| Formula | Symmetry | System | Functional | Remark | Result |
|---|---|---|---|---|---|
| SiC<sub>0.695</sub> glass (2.253 g/cc) | - | - | ML-r2SCAN+rVV10 | a learned potential made the glass | Young's modulus 145 GPa |
| β-In0.5Ga1.5O3/β-Al0.75In0.5Ga0.75O3 on β-Al0.5In0.25Ga1.25O3(010) | - | - | an ML model of a dielectric-dependent hybrid + spin-orbit coupling | this method failed a lab check | electron barrier from the first layer into the second 0.46 eV |
| (001)-oriented monoclinic RuRh<sub>5</sub>Sb<sub>6</sub> surface | P2<sub>1</sub>/m | - | ML-RPBE | - | adsorption energy of H by RPBE -0.17 eV |
| RaNiO3 | P4mm | - | ML-r²SCAN | - | bulk modulus 84 GPa |
| rhombohedral NaZr<sub>2</sub>(VO<sub>4</sub>)<sub>3</sub> | R-3c | - | ML-r²SCAN | - | static dielectric constant 15.1 |
| amorphous HfO<sub>2</sub>/CoPt interface | - | - | ML-r²SCAN | a learned potential made the glass; this method failed a lab check | effective work function 4.81 eV |
| scheelite-structured CaMoO<sub>4</sub>(112) with a W(110) overlayer | - | - | ML-r2SCAN+rVV10 | this method failed a lab check | work of separation 1.49 J/m² |
| LaNO | C2/m | - | ML-r2SCANh | - | predicted band gap 2.12 eV |
| monolayer TiS3 on Ti2CCl2 | - | - | ML-r2SCAN+rVV10 with HSE06 band edges | this method failed a lab check | electron barrier 0.33 eV |
| perovskite KTaO<sub>3</sub>(110) on a cubic Ge(110) substrate, fit 2 | - | - | ML-r2SCAN+rVV10 with HSE06 band edges | - | valence offset (film less substrate) -3.91 eV |
| Au<sub>5</sub>Sn/ZnO(0001) Schottky contact | - | - | ML-r2SCAN with HSE06 band edges | this method failed a lab check | electron barrier -0.06 eV |
| Si<sub>0.312</sub>C<sub>0.688</sub>:H glass (23 at.% H, 2.249 g/cc) | - | - | ML-r2SCAN+rVV10 | a learned potential made the glass | formation energy 0.28 eV/atom |
| FePd4 | I4/m | (101) surface | ML-r²SCAN | - | surface energy 1.86 J/m2 |
| Ta<sub>5</sub>As<sub>4</sub>/GaN(10-10) Schottky contact | - | - | ML-r2SCAN with HSE06 band edges | this method failed a lab check | electron barrier 0.84 eV |
| (111)-oriented tetragonal Y<sub>3</sub>VPd<sub>12</sub> surface | P4/mmm | - | ML-r²SCAN | - | adsorption energy of H by r2SCAN -0.85 eV |
| monoclinic Ag<sub>3</sub>Cr<sub>11</sub>S<sub>18</sub> | C2/m | - | ML-r²SCAN | without LO-TO splitting | highest zone-center phonon frequency 384 cm-1 |
| monoclinic BaAu<sub>5</sub>B<sub>3</sub> | C2 | - | ML-r²SCAN | - | formation energy -0.19 eV/atom |
| monoclinic Ba<sub>2</sub>Ni<sub>4</sub>P<sub>3</sub>Ir<sub>2</sub>O<sub>22</sub> | Cm | - | ML-r2SCAN+U and HSE06 | - | electronic permittivity 5.40 |
| TbPtAl | Pnma | (121) surface | ML-r²SCAN | - | work function 3.71 eV |
| (11-1)-oriented monoclinic ZrRuGa<sub>2</sub> surface | P2<sub>1</sub>/m | - | ML-RPBE | - | adsorption energy of OH by RPBE -1.02 eV |
| ReSi/α-Ga<sub>2</sub>O<sub>3</sub>(0001) Schottky contact | - | - | ML-r2SCAN with HSE06 band edges | this method failed a lab check | electron barrier 0.49 eV |
| Sc4Nb3V21Cd8Cu16 | P4/nmm | - | ML-r²SCAN | - | bulk modulus 110 GPa |
| monolayer Bi2Te3 on ZrSiS | - | - | ML-r2SCAN+rVV10 with HSE06 band edges | this method failed a lab check | electron barrier -0.26 eV |
| 3C-SiC covered by amorphous Zr<sub>0.9</sub>Ge<sub>0.1</sub>O<sub>1.9</sub> | - | - | ML-r2SCAN with hybrid band edges | a learned potential made the glass; this method failed a lab check | electron barrier 1.93 eV |
| Sr3SmInS6 | R-3c | - | ML-HSE06 | - | electronic permittivity 5.23 |
| layered LiNbO<sub>2</sub> | - | - | ML-r2SCAN+rVV10, quasi-harmonic to first order | - | mean linear thermal expansion at 300 K by r2SCAN 11.1 10⁻⁶/K |
| interface of Zn<sub>0.375</sub>Mg<sub>0.625</sub>Se<sub>0.0625</sub>Te<sub>0.9375</sub> with Hg<sub>0.5</sub>Mg<sub>0.5</sub>S<sub>0.125</sub>Se<sub>0.125</sub>Te<sub>0.75</sub>, strained to InSb (110) | - | - | ML-HSE06 + spin-orbit coupling | this method failed a lab check | hole barrier from the first layer into the second -0.22 eV |
| cubic Mg<sub>15</sub>PtS<sub>16</sub> | Im-3m | native Pt interstitial | ML-r2SCAN+rVV10 with HSE06 band edges | further charges may be stable | transition level above valence band (+1/0) 1.08 eV |
| orthorhombic LaFeO<sub>3</sub> | Immm | La-on-Fe antisite defect, at the allowed chemical potentials that minimize its formation energy | ML-r2SCAN with HSE06 band edges | further charges may be stable | formation energy with Fermi level in mid gap 2.97 eV |
| amorphous Al<sub>2</sub>O<sub>3</sub>/crystalline Zr<sub>3</sub>TiN<sub>4</sub> interface, interfacial oxygen 4.5 nm⁻² | - | - | ML-r²SCAN | a learned potential made the glass | unrelaxed work of separation 4.34 J/m² |
| tetragonal Mn<sub>4</sub>Co<sub>2</sub>MoO<sub>14</sub> | P4<sub>2</sub>/mnm | - | ML-HSE06, on the structure from r2SCAN+U | - | electronic permittivity 8.1 |
| cubic AuGe<sub>4</sub>P<sub>3</sub> | P-43m | - | ML-r2SCAN+rVV10 | - | formation energy 0.07 eV/atom |